Neural-network predictions for known or invented materials

- CaMgSi in Pnma, Li on Ca's site: ML-DD-RSH-CAM (remark: further charges may be stable) (+1/0) thermodynamic transition level above the valence band edge 0.0 eV
- WTe2 in P63/mmc, W vacancy: ML-HSE06 hybrid DFT (remark: further charges may be stable) (+1/0) thermodynamic transition level above the valence band edge 0.3 eV
- Bi7Pa3O18 in P3m1, no. 156, substitutional Cl on the O site: ML-HSE06 hybrid DFT (remark: further charges may be stable) (+1/0) thermodynamic transition level above the valence band edge 2.8 eV
- AgCd2GaSe4 in I-42m, no. 121, substitutional Ni on the Ga site: ML-HSE06 hybrid DFT (remark: further charges may be stable) (+1/0) thermodynamic transition level above the valence band edge 0.0 eV
- AgInW2O8 in C2/c, In vacancy: ML-HSE06 hybrid DFT (remark: further charges may be stable) (+1/0) thermodynamic transition level above the valence band edge 0.2 eV
- BeCdSi2P4 in I-4, no. 82, substitutional Bi on the Be site: ML-DD-RSH-CAM (remark: further charges may be stable) (+1/0) thermodynamic transition level above the valence band edge 1.8 eV
- MgCd2S3 in Imm2, Cr on Mg's site: ML-r2SCAN with HSE06 band edges (remark: further charges may be stable) (+1/0) thermodynamic transition level above the valence band edge 1.4 eV
- zinc monoxide (ZnO) in P63mc, no. 186, substitutional Nd on the Zn site: ML-DD-RSH-CAM (remark: further charges may be stable; 4f levels left out) (+1/0) thermodynamic transition level above the valence band edge 3.8 eV
- K2TeI6 in P21/c, Sr on K's site: ML-r2SCAN+rVV10 with HSE06 band edges (remark: further charges may be stable) (+1/0) thermodynamic transition level above the valence band edge 1.5 eV
- Be4ZrN4 in P-1, no. 2, vacant N site: ML-DD-RSH-CAM (remark: further charges may be stable) (+1/0) thermodynamic transition level above the valence band edge 3.2 eV
- HfS3 in P21/m, Cl on S's site: ML-DD-RSH-CAM (remark: further charges may be stable) (+1/0) thermodynamic transition level above the valence band edge 2.1 eV
- Li6Ho(BO3)3 in P21/c, no. 14, substitutional Si on the B site: ML-r2SCAN with HSE06 band edges (remark: further charges may be stable; 4f levels left out) (+1/0) thermodynamic transition level above the valence band edge 4.2 eV
- titanium trisulphide (TiS3) in P21/m, no. 11, substitutional N on the S site: ML-DD-RSH-CAM (remark: further charges may be stable) (+1/0) thermodynamic transition level above the valence band edge 0.1 eV
- SrSi4O9 in P-6c2, N on O's site: ML-HSE06 hybrid DFT (remark: further charges may be stable) (+1/0) thermodynamic transition level above the valence band edge 0.5 eV
- Ca6Hf9S8O16 in P1, no. 1, substitutional Nb on the Hf site: ML-r2SCAN+rVV10 with HSE06 band edges (remark: further charges may be stable) (+1/0) thermodynamic transition level above the valence band edge 1.9 eV
- olivine-type magnesium thioaluminate, substitutional Cr on the Mg site: ML-HSE06 hybrid DFT (remark: further charges may be stable) (+1/0) thermodynamic transition level above the valence band edge 1.2 eV